Approximate values: calculated results with some random noise added.

The solute-vacancy binding energy (positive if they attract) obtained with approximate r²SCAN for V$_{\mathrm{Ti}}$-mediated Cr$_{\mathrm{Ti}}$ diffusion in Ti (titanium) (P6$_{3}$/mmc, no. 194, hcp) is about 0.2 eV.
Our approximate r²SCAN estimate of the solute-vacancy binding energy (positive if they attract) for V$_{\mathrm{Ag}}$-mediated Cu$_{\mathrm{Ag}}$ diffusion in Ag (silver) (Fm$\bar{3}$m, no. 225, fcc) is -0.03 eV.
System: V$_{\mathrm{Ni}}$-mediated W$_{\mathrm{Ni}}$ diffusion in Ni (nickel) (Fm$\bar{3}$m, no. 225, fcc); functional: approximate r²SCAN; solute-vacancy binding energy (positive if they attract): 0.1 eV.
Approximate r²SCAN predicts the solute-vacancy binding energy (positive if they attract) for V$_{\mathrm{Al}}$-mediated Mo$_{\mathrm{Al}}$ diffusion in Al (aluminum) (Fm$\bar{3}$m, no. 225, fcc) to be 0.0 eV.
